Surrogate-model predictions

- 4H-SiC, substitutional Ti on the Si site in the first coordination shell of Ba substituting for Si: ML-estimated HSE06 binding energy, neutral complex from neutral partners 0.46 eV